Q: What does ML-PBE0 give for Cs2CaHfCdCl10 (P2/m)?
A: The electronic part of the relative permittivity (εel) is 2.62.

Q: What does ML-DFT (r2SCAN) give for InFeTe3O9 (P63/m)?
A: The optical dielectric constant calculated with r2SCAN is 4.22.

Q: What does ML-hybrid DFT (HSE06) give for CaPdNpO6 (P-31c)?
A: The electronic part of the relative permittivity (εel) is 4.83.

Q: What does ML-hybrid DFT (HSE06) give for NaLaBaSe3 (Cmcm)?
A: The electronic part of the relative permittivity (εel) is 5.12.

Task: estimate the ML-r2SCAN and r2SCAN+rVV10 result for Cs12Br13 (Aem2).
Answer: electronic part of the relative permittivity (εel) 2.58

Q: What does ML-hybrid DFT (HSE06) give for AgSnInSe3 (Cm)?
A: The electronic part of the relative permittivity (εel) is 8.6.

Task: estimate the ML-DFT (r2SCAN) result for C14H9IN4O2 (P21).
Answer: electronic part of the relative permittivity (εel) 3.31

Q: What does ML-hybrid DFT (HSE06) give for CuIn2AlSiO7 (Pc)?
A: The electronic part of the relative permittivity (εel) is 3.49.

Task: estimate the ML-hybrid DFT (HSE06) result for Sn2BeCaAs3P (I4/m).
Answer: electronic part of the relative permittivity (εel) 11.0

Task: estimate the ML-hybrid DFT (HSE06) result for Ba3Sc(CO3)F7 (Cmcm).
Answer: electronic part of the relative permittivity (εel) 2.43

Q: What does ML-r2SCAN+U give for WSnV2O7 (P-1)?
A: The electronic part of the relative permittivity (εel) is 6.58.

Q: What does ML-DFT (r2SCAN) give for PaSr2P3 (C2221)?
A: The optical dielectric constant calculated with r2SCAN is 10.6.

Q: What does ML-hybrid DFT (HSE06) give for CsLiN2H4 (Pnma)?
A: The electronic part of the relative permittivity (εel) is 2.79.

Q: What does ML-r2SCAN+U and HSE06 give for ZrMnAc2O6 (P21/c)?
A: The electronic part of the relative permittivity (εel) is 4.33.

Q: What does ML-r2SCAN+U and HSE06 give for MoNdBa2O6 (P-1)?
A: The electronic part of the relative permittivity (εel) is 4.66.

Q: What does ML-hybrid DFT (HSE06) give for Hf3Se2S4 (R-3m)?
A: The electronic part of the relative permittivity (εel) is 7.65.

Q: What does ML-DFT (r2SCAN) give for CsLi2K2ScF8 (P-3m1)?
A: The electronic part of the relative permittivity (εel) is 2.08.

Task: estimate the ML-DFT (r2SCAN) result for Na2NbZn2S2O10F3 (P1).
Answer: electronic part of the relative permittivity (εel) 2.71

Q: What does ML-DFT (r2SCAN) give for MgZnBe4N4 (Pbam)?
A: The optical dielectric constant calculated with r2SCAN is 4.87.

Task: estimate the ML-r2SCAN and r2SCAN+rVV10 result for SiI (Fd-3m).
Answer: electronic part of the relative permittivity (εel) 6.56

Task: estimate the ML-r2SCAN and r2SCAN+rVV10 result for SnZn2GeP4 (I-4).
Answer: electronic part of the relative permittivity (εel) 10.5

Q: What does ML-DFT (r2SCAN) give for W2SeS3 (P3m1)?
A: The optical dielectric constant calculated with r2SCAN is 11.1.

Task: estimate the ML-HSE06, on the structure from r2SCAN result for Sc2S3O12 (R-3).
Answer: HSE06 electronic dielectric constant 2.52

Task: estimate the ML-hybrid DFT (HSE06) result for Ga2C2O7 (C2/m).
Answer: electronic part of the relative permittivity (εel) 3.16